Machine-learning estimates, not calculations

ML-estimated HSE gives the Li–N complex (Li<sub>i</sub>–N<sub>i</sub>) in m-HfO<sub>2</sub> (remark: shallow levels aren't counted) a (2-/0) CTL above the VBM of 3.43 eV.
estimated HSE gives the Mg–Li complex (Mg<sub>Si</sub>–Li<sub>i</sub>) in 4H-SiC (remark: shallow levels aren't counted) a (0/+) CTL above the VBM of 0.27 eV.